Compound, Symmetry, Theory, Remark, Result
Ba2SnO4 (dibarium stannate), "I4/mmm, No. 139", ML-HSE06, -, estimated Eg 4.39 eV
non-crystalline Ga24Ti8Te49S19, -, ML-r2SCAN with HSE06's shift, a learned potential made the glass; this method failed a lab check, estimated Tauc gap energy ET 0.85 eV
Zr4Mo7O28(SO4), P1, ML-HSE06, -, estimated Eg 4.27 eV
Si2Te3I2, "P-4, No. 81", ML-r2SCAN, -, effective mass of holes 1.97 m_0
Sr4ThC2O10 (1 0 0), "Cmcm, No. 63", ML-RPBE, -, adsorption energy of atomic nitrogen at the GGA-RPBE level 2.22 eV
BiPb–HfO2 interface, -, ML-r2SCAN, a learned potential made the glass, W_sep (unrelaxed) 0.22 J/m2
Ba6AsP3, "R3, No. 146", ML-r2SCAN and r2SCAN+rVV10, -, electronic contribution to the dielectric constant 6.48
Cs3ZrOF5, "R3c, No. 161", ML-r2SCAN, -, G 11.4 GPa